Predictions of a model fitted to DFT for known or invented materials (not calculations)

With ML-r²SCAN+rVV10 with HSE06 band edges, we obtain for cubic ZnS(110)/AlAs(111)A a valence offset (film less substrate) of -1.02 eV.

With ML-r²SCAN+rVV10, we obtain for amorphous B30Al28Si27Ti15 oxide (remark: a learned potential made the glass) a density of 2.51 g/cm³.

Calculations on the neutral Vac$_{\mathrm{Fe}}$ defect in FePt$_{3}$ (Pm$\bar{3}$m) (Fe-rich regime) with ML-r2SCAN yield a formation energy of 1.56 eV.

With ML-r²SCAN with HSE06 band edges, we obtain for the Ta$_{\mathrm{N}}$ defect in Sr$_{2}$LaTaN$_{4}$ (Pmn2$_{1}$) (remark: further charges may be stable) a transition level above valence band (+1/0) of 2.03 eV.

Calculations on the Pd(100)–monolayer PbI$_{2}$ interface with ML-r²SCAN+rVV10 with HSE06 band edges (remark: this method failed a lab check) yield an electron barrier of 1.00 eV.

With ML-r²SCAN+rVV10 with HSE06 band edges, we obtain for MgI$_{2}$(0001)/MgTe(11$\bar{2}$0) a valence offset (film less substrate) of -0.85 eV.

Calculations on HoAuSn(110)/CaF$_{2}$(110) with ML-r²SCAN+rVV10 (remark: this method failed a lab check) yield a work of separation of 0.95 J/m².

With ML-r²SCAN with HSE06 band edges, we obtain for RhGa/AlN(10$\bar{1}$0) (remark: this method failed a lab check) an electron barrier of 2.85 eV.